Predictions of a model fitted to DFT for materials that may not exist (not simulated directly):

Calculations on CuGaTe2(110) contacted by Sb(01-15) with ML-r2SCAN+rVV10 with HSE06 band edges (remark: this method failed a lab check) yield an electron barrier of 0.85 eV.

With ML-r2SCAN+rVV10 with HSE06 band edges, we obtain for P4/nmm CaHI(001) on C2/c BiVO4(010) a valence offset (film less substrate) of 1.09 eV.

Calculations on the (010) surface of AgMgGaTe3 (space group Cm) with ML-RPBE yield an adsorption energy of N by RPBE of 1.81 eV.

With ML-r2SCAN+rVV10, we obtain for SrNRu (space group C2/m) a bulk modulus of 91 GPa.

Calculations on the (30-1) surface of SrSnTe2 (space group C2/m) with ML-r²SCAN yield an ionization energy of 4.39 eV.

Calculations on interstitial Ca (Ca_i) diffusion in CaScO(BO3) (space group Pnma) (ion charge: 2, path: the easiest) with ML-HSE06 on a learned potential's paths yield a migration barrier of 0.44 eV.

Calculations on MgTi2TeO8 (space group C2/m) with ML-r²SCAN yield an estimated band gap of 2.36 eV.

With ML-r2SCAN+rVV10, we obtain for RbSi3P3 (space group Pbam) a bulk modulus of 32.2 GPa.

Calculations on the interface between Hf5Si3 and GaSb(001) with ML-r²SCAN yield an interface energy of 0.70 J/m².

Calculations on Er2B4O(101) (space group Immm) with ML-r²SCAN yield a work function of 2.98 eV.

With ML-r²SCAN, we obtain for Co2Si on AlGaN2(10-10) an interface energy of 2.37 J/m².

Calculations on LaAgMgSe3 (space group P21/m) with ML-r2SCAN+rVV10 yield a hole mass of 0.80 m_e.

Calculations on the amorphous SiO2/HfO2 interface modified by an oxide layer of 50 at.% Ac and 50 at.% Li on a cation basis with ML-r²SCAN (remark: a learned potential made the glass; this method failed a lab check; the HfO2 is largely crystalline) yield a threshold shift of -0.764 V.

With ML-r²SCAN, we obtain for Y8TiSb4O20 (space group P2_1/m) a mean linear thermal expansion at 300 K of 6.4 ppm/K.

With ML-r2SCAN with HSE06's shift, we obtain for melt-quenched amorphous HfO2-TiO2-TeO2 (36 mol% TiO2 and 15 mol% TeO2, balance HfO2) (remark: a learned potential made the glass; this method failed a lab check) an estimated Tauc gap of 4.02 eV.

With ML-HSE06, we obtain for MoAlF5 (space group P21/c) an electronic permittivity of 2.27.

With ML-r2SCAN with HSE06's shift, we obtain for amorphous W42Ga18Se40 (remark: a learned potential made the glass; this method failed a lab check) an estimated Tauc gap of 1.94 eV.

Calculations on phenakite-type Be2GeO4(21-31) with ML-r²SCAN yield a surface energy of 1.42 J/m².

With an ML model of a learned potential, we obtain for melt-quenched amorphous Te65Sb28As7 a density of 6.00 g/cm³.

With ML-r²SCAN, we obtain for SrAl2InPd (space group Imm2) a plasma frequency of 5.13 eV.

Calculations on the neutral O vacancy (V_O) in Rb16PbTi15O40 (space group Cm) (O-rich) with ML-r2SCAN+U yield a formation energy of 1.13 eV.

Calculations on Ga8Si7CO28 (space group P1) with ML-r²SCAN yield an electron effective mass of 0.48 electron masses.

With ML-r2SCAN+rVV10 with HSE06 band edges, we obtain for InSb(111)A deposited on RbI(100) a valence offset (film less substrate) of 2.57 eV.

With ML-r²SCAN, we obtain for the Ga impurity in Ag at T = 450 K a free energy of segregation to grain boundaries of -0.19 eV.

Calculations on AlAgSnGe6Te9S4 (space group Imma) with ML-r²SCAN yield a formation energy of -0.18 eV per atom.

Calculations on the Al0.0625Ga0.9375As0.25P0.75–AlP heterointerface, coherently strained to (001)-oriented AlP0.75Sb0.25 with ML-HSE06 + spin-orbit coupling (remark: this method failed a lab check) yield an electron barrier from the first layer into the second of -0.47 eV.

With ML-HSE06 + spin-orbit coupling, we obtain for In0.25Al0.75As/InAs0.5P0.5 on ZnS0.75Te0.25(001) (remark: this method failed a lab check) an electron barrier from the first layer into the second of -0.48 eV.

Calculations on the AlSb–Hg0.4375Zn0.5Mg0.0625Se0.8125Te0.1875 heterointerface, coherently strained to (001)-oriented In0.375Al0.625As with ML-HSE06 + spin-orbit coupling (remark: this method failed a lab check) yield a hole barrier from the first layer into the second of 0.83 eV.

Calculations on ZrC(100)/1L-WSSe (Se side down) with ML-r2SCAN+rVV10 yield a unrelaxed work of separation of 0.48 J/m².

Calculations on a single Ga ↔ S site swap in GaS (space group R-3m) (charge: 0) with ML-r2SCAN+rVV10 yield an energy to exchange two nearby atoms of 4.65 eV.

Calculations on Pm-3m ScF3(110) on P63/mmc MoTe2(0001) with ML-r2SCAN+rVV10 with HSE06 band edges yield a valence offset (film less substrate) of -6.75 eV.

With ML-r²SCAN, we obtain for Sr3Ge2Sb4 (space group P21/c) a bulk modulus of 36.6 GPa.